At the ML-DFT (r2SCAN) level, BaZrN4 [C2] shows a second-order elastic constant C44 of 33.2 GPa.
At the ML-DFT (r2SCAN) level, VGa6Zn5 [Cmmm] shows an optical absorption per unit volume of a small spherical particle in water between 400 and 700 nm of 7.02 μm²/μm³.
According to ML-DFT (r2SCAN), ZrNb4Ru5 [P4/mmm] has a ⟨ε_2^inter⟩ (800–2500 nm) of 38.2.
According to ML-DFT (r2SCAN), Sr4LaO6 [R-3c] has a phonon free energy at 100 K of 36.0 meV atom⁻¹.
According to ML-r2SCAN+rVV10 with HSE06 band edges, HgIn(10-14) (R-3m) on an AgAuF4(100) (I4/mcm) substrate (remark: this method failed a lab check) has a Schottky barrier Φ_p of 1.67 eV.
According to ML-DFT (r2SCAN), Y2IrIn5 [P21/c] has a Fermi-surface rms average of v_F of 5.17 ×10⁵ m/s.
At the ML-DFT (r2SCAN) level, HfMn2Ga10Co7 [P-4] shows a T_vis of a 10 nm film of 22.2 %.
At the ML-DFT (r2SCAN) level, Re2PtCu [P4/mmm] shows a charge-current spin polarization P_j of 4 %.
At the ML-DFT (r2SCAN) level, Y4RhSnGe4 [C2/m] shows a reflectance at 550 nm of 48.3 %.
According to ML-DFT (r2SCAN), LaMgAg2Ga2 [P-3m1] has an interband contribution to ε_2 at 1 eV of 25.5.
At the ML-r2SCAN+rVV10 level, GeSb8S [R3m] shows a D(E_F) of 0.084 per eV per atom.
At the ML-r2SCAN shifted to the HSE06 gap level, Ba2CuSi2F14 [R-3c] shows a n_∞ of 1.423.